Estimated by a model fitted to DFT

Within estimated r2SCAN+rVV10, TiB2(10-12) [P6/mmm] covered by Nb4N5(001) [I4/m] is found to have a work of interfacial separation of 3.65 J m-2.
Within estimated r2SCAN+rVV10, CuAu(110) [P4/mmm] covered by WSi2(110) [I4/mmm] is found to have a work of interfacial separation of 3.06 J m-2.